Estimates, from a fitted model

# ML-estimated thermal conductivity [W/(m K)]; ML-estimated melting point T_m [K]; ML-estimated modulus of compression [GPa]
K$_{11}$Na$_2$BiTe$_8$ | 0.68 1021 16.8
Ge$_2$Te$_3$ (R$\bar{3}$m) | 6.1 697 31.0
LuRu$_4$Os$_5$O$_4$ | 14 2052 286
Hf2Bi2Te5S2 | 0.8 1257 36.3
SmAgSeTe | 0.75 1379 50.0
Sm$_4$GeSe$_4$ | 2.3 1957 57
LiBi7Te4O16 | 0.9 1082 51
InAs$_{0.26}$Sb$_{0.74}$ | 6.2 871 49.9